formula, method, remark, barrier height Φ_Bn [eV]
PdSi/AlN(10-10) interface, ML-r²SCAN with HSE06 band edges, this method failed a lab check, 2.55
TiSb/ZnO(10-10) interface, ML-r²SCAN with HSE06 band edges, this method failed a lab check, -0.42
NbIr/InAlAs2(110) interface, ML-r²SCAN with HSE06 band edges, this method failed a lab check, 0.44
Zr2Ag on ZnO(0001), ML-r²SCAN with HSE06 band edges, this method failed a lab check, -0.34
PdSb/4H-SiC(0001) interface, ML-r²SCAN with HSE06 band edges, this method failed a lab check, 1.44
Sc3RuC4/AlN(0001) interface, ML-r²SCAN with HSE06 band edges, this method failed a lab check, 2.51
NbNi3/diamond(110) interface, ML-r²SCAN with HSE06 band edges, this method failed a lab check, 4.38
PdCoO2/CdZnTe2(001) interface, ML-r²SCAN with HSE06 band edges, this method failed a lab check, 0.98
YIr/CdSe(000-1) interface, ML-r²SCAN with HSE06 band edges, this method failed a lab check, -0.08
"ZrIr2/Si(100) interface, with segregated Ir", ML-r²SCAN with HSE06 band edges, this method failed a lab check, 0.53
Ca5Sb3/GaAs(100) interface, ML-r²SCAN with HSE06 band edges, this method failed a lab check, 0.35
Ni3Sb/Ge(110) interface, ML-r²SCAN with HSE06 band edges, this method failed a lab check, 0.57
CaAu5/4H-SiC(000-1) interface, ML-r²SCAN with HSE06 band edges, this method failed a lab check, 1.18
TaB2/β-Ga2O3(010) interface, ML-r²SCAN with HSE06 band edges, this method failed a lab check, 0.32
PtSn on H-terminated diamond(110), ML-r²SCAN with HSE06 band edges, this method failed a lab check, 4.91
"TaMoN on Si(001), with segregated C", ML-r²SCAN with HSE06 band edges, this method failed a lab check, 0.55
RhGa/GaN(10-10) interface, ML-r²SCAN with HSE06 band edges, this method failed a lab check, 1.16
Ta2Ni/Si(110) interface, ML-r²SCAN with HSE06 band edges, this method failed a lab check, 0.49
ZrCr2/ZnO(0001) interface, ML-r²SCAN with HSE06 band edges, this method failed a lab check, -0.55
ZrCr2/BeTe(110) interface, ML-r²SCAN with HSE06 band edges, this method failed a lab check, 1.28
Rh2P on O-terminated diamond(111), ML-r²SCAN with HSE06 band edges, this method failed a lab check, 3.78
ErS/ZnO(10-10) interface, ML-r²SCAN with HSE06 band edges, this method failed a lab check; 4f levels left out, -0.17
BeCu on AlN(10-10), ML-r²SCAN with HSE06 band edges, this method failed a lab check, 2.82
VAu2/H-terminated diamond(100) interface, ML-r²SCAN with HSE06 band edges, this method failed a lab check, 4.91